Learned estimates of DFT results for materials that may not exist.

ML-DFT-r2SCAN run on Ge4Mo3N9 (Pm), (101) surface plane finished: r²SCAN adsorption energy of O = -0.07 eV
an ML model of the bands' velocities (r2SCAN, with PBEsol's spin-orbit correction) run on Pt3NiGe (P4mm) finished: intraband plasma energy at the r2SCAN level = 4.84 eV
an ML model of a learned potential run on melt-quenched amorphous SiO2–WO3–Y2O3–TiO2 (47.5 mol% SiO2, 29.8 mol% WO3, 10.5 mol% Y2O3, 12.2 mol% TiO2) finished: mass density (ρ) = 3.78 g/cm^3
ML-DFT-r2SCAN run on NaCrCl4 (sodium chromium chloride) (P2/m), (100) surface plane finished: γ_surf = 0.09 J/m²
ML-DFT-r2SCAN run on melt-quenched amorphous Ga0.66Ta0.34O0.98N0.57 (remark: a learned potential made the glass) finished: estimated E_g including tail states = 2.67 eV
ML-DFT-r2SCAN run on Zn5Hf7Th2N14 (zinc hafnium thorium nitride) (C2/m), (10-1) surface plane finished: work function φ = 2.58 eV
ML-HSE06 with spin–orbit coupling run on magnesium telluride/Mg0.4375Hg0.5625Te heterojunction, coherently strained to (001)-oriented CdTe (remark: this method failed a lab check) finished: VBM of the first layer relative to the second layer = -0.67 eV
ML-r2SCAN+rVV10 run on Cs-Fr-K-Bi compound Cs4FrKBi2 (P-6m2) finished: m_h = 2.27 m_e
an ML model of the study of adsorption in HSE06+D4 (starting from r2SCAN's structures) run on Tl2HgGeTe4 (I-42m), (110) surface finished: ΔE_ads of H (HSE06-D4) = 0.74 eV
ML-DFT-HSE06 run on SrCuScSe2S (Cmcm), Y on Sc's site (remark: further charges may be stable) finished: trap level E_t − E_v (+/0) = 0.01 eV
ML-r2SCAN+rVV10 run on cubic copper(I) chloride (110)/cubic zirconia (111) stack (remark: this method failed a lab check) finished: ideal work of separation = 0.56 J/m²
ML-DFT-HSE06 run on F12Fe3Sb (P-1) finished: ion-clamped dielectric constant = 2.63
ML-r2SCAN+rVV10 run on Ba2Br6Te (C2/m) finished: estimated VBM–CBM gap = 2.01 eV
ML-PBEsol+U run on copper metavanadate (C2/m) finished: static k value = 16.0
ML-DFT-r2SCAN run on LaMg2GaN (Cmcm), neutral N vacancy, N-rich finished: ΔE_f = 3.07 eV
ML-DFT-HSE06 run on MgFeAs2 (magnesium iron arsenide) (I-42d), (103) surface plane, from the bulk band edges finished: ionization potential (IP) = 5.23 eV
ML-r2SCAN+rVV10 run on melt-quenched amorphous HfO2-B2O3 (molar ratio 97.4:2.6) (remark: a learned potential made the glass) finished: Young's modulus = 149 GPa
ML-r2SCAN+rVV10 run on bcc lithium (110)/fluorite-type nickel disilicide (110) stack, coincidence cell 4 (remark: this method failed a lab check) finished: ideal work of separation = 2.10 J/m²
ML-r2SCANh run on Na3O6RbTe2 (Cmc21) finished: ion-clamped dielectric constant = 2.78
ML-DFT-r2SCAN run on Sc3Rh2Pd (P4/mmm) finished: modulus of elasticity in shear = 47.1 GPa
ML-r2SCAN+U run on Co2O3Rh10Si3W (C2/c) finished: E_form = -0.72 eV/atom
an ML model of a dielectric-dependent hybrid with spin–orbit coupling run on strontium stannate/potassium tantalate heterojunction, coherently strained to (001)-oriented LaYO3 (remark: this method failed a lab check) finished: VBM of the first layer relative to the second layer = -0.48 eV
ML-DFT-HSE06 run on Ge7H6N4O4 (P-1) finished: estimated VBM–CBM gap = 3.71 eV
an ML model of a dielectric-dependent hybrid with spin–orbit coupling run on lead metastannate/Ba0.5Sr0.5Zr0.5Ge0.5O3 heterojunction, coherently strained to (001)-oriented KTaO3 (remark: this method failed a lab check) finished: CBM of the second layer relative to the first layer = 2.50 eV
ML-r2SCAN+U run on NaCaCl3 (Pm-3m) finished: modulus of elasticity in shear = 11.3 GPa
ML-DFT-r2SCAN run on germanium nitride (Imma) finished: incompressibility = 244 GPa
ML-DFT-r2SCAN run on Ba-Sc-Al-Ni compound Ba3ScAl3Ni (Amm2) finished: incompressibility = 26.4 GPa
ML-DFT-HSE06 run on Ge2O4Ti (I212121) finished: estimated VBM–CBM gap = 2.17 eV
ML-r2SCAN, quasi-harmonic to first order run on PdTiO4 (palladium titanium oxide) (I41md) finished: average linear CTE at 300 K (r2SCAN) = 5.2 ppm/°C
ML-r2SCAN+rVV10 with HSE06 band edges run on M'-GdTaO4 (001)/fluorite calcium fluoride (110) heterointerface (remark: 4f levels left out) finished: VBM of the film relative to the substrate = 2.09 eV
ML-DFT-r2SCAN run on Mo-Pt compound Mo2Pt3 (C2/m), (40-1) surface plane finished: work function φ = 4.98 eV
ML-r2SCAN+U run on PtAg2CrO6 (platinum silver chromium oxide) (Pm) finished: E_form = -0.87 eV/atom